ML estimates for real and hypothetical materials

Within ML-r²SCAN, a neutral vacant Cu site in NiCuAl₂ (Fm3̄m) (copper chemical potential at its upper limit) is found to have a ΔE_f of 0.14 eV. Within ML-r2SCAN+U, a neutral vacant O site in Co₃Sc₂Zr₃O₁₂ (Ia3̄d) (oxygen chemical potential at its upper limit) is found to have a ΔE_f of 5.64 eV. Within ML-r²SCAN, a neutral vacant N site in Y₆CN₂S₃ (C2/m) (nitrogen chemical potential at its upper limit) is found to have a ΔE_f of 4.37 eV. A neutral vacant O site in Pb₆Ta₅O₁₈ (R3̄m) (oxygen chemical potential at its upper limit) was studied in ML-r²SCAN, where its ΔE_f equals 4.33 eV. A neutral vacant Pt site in PtIAg (C2/m) (platinum chemical potential at its upper limit) was studied in ML-r²SCAN, where its ΔE_f equals 0.64 eV. Within ML-r2SCANh, a neutral vacant Te site in MgZn₂Te₃ (Cc) (tellurium chemical potential at its upper limit) is found to have a ΔE_f of 3.60 eV. A neutral N vacancy in InReN2 (Imma) (N-rich) was studied in ML-r²SCAN, where its ΔE_f equals 0.95 eV. A neutral vacant Co site in NiCo₃Si₂ (Pbcn) (cobalt chemical potential at its upper limit) was studied in ML-r²SCAN, where its ΔE_f equals 0.96 eV. A neutral vacant Pt site in Pd₄Pt₅ (I4/mmm) (platinum chemical potential at its upper limit) was studied in ML-r²SCAN, where its ΔE_f equals 0.92 eV. Within ML-r²SCAN, a neutral As vacancy in Sr4ZrAs4 (P-1) (As-rich) is found to have a ΔE_f of 3.72 eV. A neutral vacant O site in SMoO₆ (P3) (oxygen chemical potential at its upper limit) was studied in ML-r²SCAN, where its ΔE_f equals 1.58 eV. A neutral vacant Ag site in KAgS (P4/nmm) (silver chemical potential at its upper limit) was studied in ML-r2SCAN+rVV10, where its ΔE_f equals 0.43 eV. A neutral Pt vacancy in PtAl6 (Cmcm) (Pt-rich) was studied in ML-r²SCAN, where its ΔE_f equals 3.86 eV. Within ML-r²SCAN, a neutral vacant Si site in trisilicon tetranitride (P3) (silicon chemical potential at its upper limit) is found to have a ΔE_f of 11.35 eV. Within ML-r²SCAN, a neutral vacant O site in NaBa₂NpO₆ (C2/m) (oxygen chemical potential at its upper limit) is found to have a ΔE_f of 2.43 eV. Within ML-r²SCAN, a neutral Si vacancy in ZnTl2SiP4 (I-42m) (Si-rich) is found to have a ΔE_f of 2.06 eV. A neutral O vacancy in Cu6InO8Cl (Fm-3m) (O-rich) was studied in ML-r²SCAN, where its ΔE_f equals 2.10 eV. Within ML-r2SCAN+rVV10, a neutral vacant Te site in ordered Zn₀.₇₅Mg₀.₂₅Te (P4̄3m) (tellurium chemical potential at its upper limit) is found to have a ΔE_f of 3.63 eV. A neutral vacant Ag site in Sr₆Pd₂Ag (Immm) (silver chemical potential at its upper limit) was studied in ML-r²SCAN, where its ΔE_f equals 0.67 eV. Within ML-r2SCAN+rVV10, a neutral vacant Bi site in dibismuth tritelluride (R3̄m) (bismuth chemical potential at its upper limit) is found to have a ΔE_f of 2.25 eV. Within ML-r²SCAN, a neutral vacant Ca site in CaPt₄ (I4/mmm) (calcium chemical potential at its upper limit) is found to have a ΔE_f of 4.49 eV. A neutral O vacancy in Zr3TlO (Cmcm) (O-rich) was studied in ML-r²SCAN, where its ΔE_f equals 6.00 eV. A neutral vacant O site in terbium digermanate (P4₁2₁2) (oxygen chemical potential at its upper limit) was studied in ML-r²SCAN, where its ΔE_f equals 3.72 eV. A neutral N vacancy in Ba3Ga2N4 (C2/c) (N-rich) was studied in ML-r²SCAN, where its ΔE_f equals 2.17 eV.